Machine-learning estimates for materials that may not exist (not calculations)

When Ir(111) [Fm-3m] on a UO3(110) [Pm-3m] substrate is calculated with ML-r2SCAN+rVV10 (remark: this method failed a lab check), the ideal work of separation is 1.35 J/m².
When Pbcn Mo2C(010) on Pnma ZrSi(001) is calculated with ML-r2SCAN+rVV10 (remark: this method failed a lab check), the ideal work of separation is 3.87 J/m².
When Pb2OClF(010) [Cmme] on a Cu(111) [Fm-3m] substrate, coincidence cell 3 is calculated with ML-r2SCAN+rVV10 (remark: this method failed a lab check), the ideal work of separation is 0.78 J/m².
We ran ML-r2SCAN+rVV10 on PrCd(100) [Pm-3m] on an AlInP2(112) [P-4m2] [zincblende (110)] substrate (remark: this method failed a lab check) and found that its ideal work of separation is 2.19 J/m².
When I-42m Cu2ZnGeS4(001) on I4/mcm TlInTe2(110) is calculated with ML-r2SCAN+rVV10 (remark: this method failed a lab check), the ideal work of separation is 0.50 J/m².
When Os(0001) [P6_3/mmc] on an AuSn4(001) [Ccce] substrate is calculated with ML-r2SCAN+rVV10 (remark: this method failed a lab check), the ideal work of separation is 2.82 J/m².
When C2/c MgGeO3(110) on Im-3 IrAs3(100) is calculated with ML-r2SCAN+rVV10 (remark: this method failed a lab check), the ideal work of separation is 0.65 J/m².
When Fm-3m Na2Te(110) on P63/mmc Ru(0001) is calculated with ML-r2SCAN+rVV10 (remark: this method failed a lab check), the ideal work of separation is 1.45 J/m².
We ran ML-r2SCAN+rVV10 on RbHoO2(0001) [R-3m] on a LiF(100) [Fm-3m] substrate (remark: this method failed a lab check) and found that its ideal work of separation is 0.13 J/m².
We ran ML-r2SCAN+rVV10 on InP(110) [F-43m] on a PtO2(110) [Pnnm] substrate, coincidence cell 2 (remark: this method failed a lab check) and found that its ideal work of separation is 2.38 J/m².
We ran ML-r2SCAN+rVV10 on P4/nmm BiOCl(001) on Fm-3m Ar(110) (remark: this method failed a lab check) and found that its ideal work of separation is 0.12 J/m².
When Cu3Au(100) [Pm-3m] on a TiAl(110) [P4/mmm] substrate is calculated with ML-r2SCAN+rVV10 (remark: this method failed a lab check), the ideal work of separation is 3.62 J/m².
We ran ML-r2SCAN+rVV10 on Ti(0001) [P6_3/mmc] on a Ta3Al2C(100) [P4_132] substrate (remark: this method failed a lab check) and found that its ideal work of separation is 4.70 J/m².
We ran ML-r2SCAN+rVV10 on P2/c ScTaO4(010) on P-3m1 SrZn2P2(0001) (remark: this method failed a lab check) and found that its ideal work of separation is 0.78 J/m².
When Ti2AlC(0001) [P6_3/mmc] on a Zr2Ni(110) [I4/mcm] substrate, coincidence cell 4 is calculated with ML-r2SCAN+rVV10 (remark: this method failed a lab check), the ideal work of separation is 3.75 J/m².
When Mg(0001) [P6_3/mmc] on a SiO2(01-11) [P3_221] substrate is calculated with ML-r2SCAN+rVV10 (remark: this method failed a lab check), the ideal work of separation is 1.42 J/m².